Y2Cu4Al5 (Fmmm) was studied in ML-r²SCAN, where its interband ε2 (0.75 eV) equals 40.7.
Within ML-r²SCAN, MgPd8Li2 (C2/m) is found to have an interband ε2 (0.75 eV) of 53.
Gd2N (R-3m) was studied in ML-r²SCAN+rVV10, where its interband ε2 (0.75 eV) equals 26.0.
Ba2Ca2Cu2Si3Au3 (Fmmm) was studied in ML-r²SCAN, where its interband ε2 (0.75 eV) equals 27.8.